Approximate values: calculated results with some random noise added.

If approximate HSE06 hybrid DFT is used for a substitutional B impurity at the Mg site paired with a vacancy on the Mg sublattice (BMg–VMg) in MgO, the resulting binding energy (Fermi level at the valence band maximum, positive = bound) is 0.7 eV.
Based on approximate PBE0, the binding energy ((Hf<sub>Al</sub>–Y<sub>Al</sub>)′′ from Hf<sub>Al</sub>′′ + Y<sub>Al</sub><sup>×</sup>, positive = bound) for a substitutional Hf impurity at the Al site paired with a substitutional Y impurity at the Al site (HfAl–YAl) in α-Al<sub>2</sub>O<sub>3</sub> (remark: some electrons of Hf_Al–Y_Al(-2) may be the host's own; some electrons of Hf_Al(-2) may be the host's own) is estimated at 1.02 eV.
For a substitutional Sc impurity at the Hf site paired with a substitutional Ta impurity at the Hf site (ScHf–TaHf) in HfO<sub>2</sub> (Pca2<sub>1</sub>, orthorhombic), the binding energy ((Sc<sub>Hf</sub>–Ta<sub>Hf</sub>)<sup>•</sup> from Sc<sub>Hf</sub><sup>×</sup> + Ta<sub>Hf</sub><sup>•</sup>, positive = bound) expected from approximate HSE06 hybrid DFT is about 0.3 eV.
With the approximate HSE06 hybrid DFT functional, the binding energy (Fermi level in the middle of the gap, positive = bound) for a substitutional Ca impurity at the Ga site paired with a H interstitial defect (Ca<sub>Ga</sub>–H<sub>i</sub>) in GaN works out to 1.57 eV.
In the approximate HSE06 hybrid DFT description of a hafnium–oxygen divacancy (VHf–VO) in ferroelectric orthorhombic HfO<sub>2</sub> (remark: v_Hf–v_O(-6) may not be converged; v_Hf(-4) may not be converged; v_Hf can rearrange into a lower defect), the binding energy (Fermi level at the conduction band minimum, positive = bound) is -0.4 eV.
Within the approximate PBE0 approximation, the binding energy ((Ta<sub>Hf</sub>–V<sub>O</sub>)′′ from Ta<sub>Hf</sub>′ + V<sub>O</sub>′, positive = bound) for a substitutional Ta impurity at the Hf site paired with a vacancy on the O sublattice (TaHf–VO) in ordered Hf<sub>0.5</sub>Zr<sub>0.5</sub>O<sub>2</sub> (Pc, monoclinic, an ordered alloy) takes the value 1.5 eV.
According to approximate HSE06 hybrid DFT, the binding energy (Fermi level at the valence band maximum, positive = bound) for a substitutional S impurity paired with a Ni interstitial defect (S<sub>Si</sub>–Ni<sub>i</sub>) in Si equals about -0.21 eV.
Density functional theory with approximate HSE06 hybrid DFT puts the binding energy ((As<sub>Si</sub>–Hf<sub>Si</sub>)′ from As<sub>Si</sub>′ + Hf<sub>Si</sub><sup>×</sup>, positive = bound) for a substitutional As impurity at the Si site paired with a substitutional Hf impurity at the Si site (AsSi–HfSi) in alpha-quartz SiO<sub>2</sub> (remark: As_Si–Hf_Si(-1) has rearranged away from the named sites; the host may rearrange around As_Si–Hf_Si(-1)) at 0.91 eV.
Modelling a substitutional Be impurity at the Ga site paired with a substitutional Be impurity at the Ga site (BeGa–BeGa) in β-Ga<sub>2</sub>O<sub>3</sub> (C2/m, monoclinic) with approximate PBE0, one finds that the binding energy ((Be<sub>Ga</sub>–Be<sub>Ga</sub>)′ from Be<sub>Ga</sub>′ + Be<sub>Ga</sub><sup>×</sup>, positive = bound) is 0.10 eV.
Within the approximate PBE0 approximation, the binding energy ((N<sub>O</sub>–N<sub>O</sub>)<sup>•••</sup> from N<sub>O</sub><sup>•</sup> + N<sub>O</sub><sup>••</sup>, positive = bound) for N on O's site next to N on O's site in HfZrO4 (Pc, an ordered alloy) takes the value about 2.68 eV.
For a system consisting of Mg on Zr's site next to Ti on Zr's site in monoclinic ZrO2 (P21/c) (remark: the host may rearrange around Mg_Zr–Ti_Zr(+2); the host may rearrange around Mg_Zr(+1)), the approximate PBE0 binding energy ((Mg<sub>Zr</sub>–Ti<sub>Zr</sub>)<sup>••</sup> from Mg<sub>Zr</sub><sup>•</sup> + Ti<sub>Zr</sub><sup>•</sup>, positive = bound) is -0.3 eV.
With approximate r2SCAN meta-GGA, the binding energy ((B<sub>N</sub>–Be<sub>B</sub>)<sup>×</sup> from B<sub>N</sub><sup>×</sup> + Be<sub>B</sub><sup>×</sup>, positive = bound) for antisite B on the N sublattice paired with a substitutional Be impurity at the B site (BN–BeB) in h-BN (P6<sub>3</sub>/mmc, hexagonal) is 2.20 eV.
Question: For a substitutional Se impurity at the As site paired with a substitutional Si impurity at the Ga site (SeAs–SiGa) in GaAs, what is the binding energy (Fermi level in the middle of the gap, positive = bound) in approximate HSE06 hybrid DFT? Answer: -0.87 eV.
The approximate r2SCAN meta-GGA data give the binding energy ((Si<sub>Ga</sub>–V<sub>Ga</sub>)<sup>•</sup> from Si<sub>Ga</sub><sup>•</sup> + V<sub>Ga</sub><sup>×</sup>, positive = bound) for a substitutional Si impurity at the Ga site paired with a vacancy on the Ga sublattice (SiGa–VGa) in beta-Ga<sub>2</sub>O<sub>3</sub> (C2/m, monoclinic) (remark: the host may rearrange around Si_Ga–v_Ga(+1); Si_Ga–v_Ga can rearrange into a lower defect; v_Ga can rearrange into a lower defect) as 0.54 eV.
Approximate r2SCAN meta-GGA puts the binding energy ((As<sub>N</sub>–F<sub>N</sub>)<sup>••</sup> from As<sub>N</sub><sup>×</sup> + F<sub>N</sub><sup>••</sup>, positive = bound) for a substitutional As impurity at the N site paired with a substitutional F impurity at the N site (AsN–FN) in GaN at about 0.25 eV.
Next is B on C's site next to Si on C's site in C (Fd-3m), where approximate HSE06 hybrid DFT puts the binding energy (Fermi level at the conduction band minimum, positive = bound) at about -1.43 eV.
The entry for a substitutional Be impurity at the Ga site paired with a substitutional S impurity at the As site (BeGa–SAs) in CuAu-type In<sub>0.5</sub>Ga<sub>0.5</sub>As (an ordered alloy) records the approximate HSE06 hybrid DFT binding energy (Fermi level at the valence band maximum, positive = bound) as about 0.36 eV.
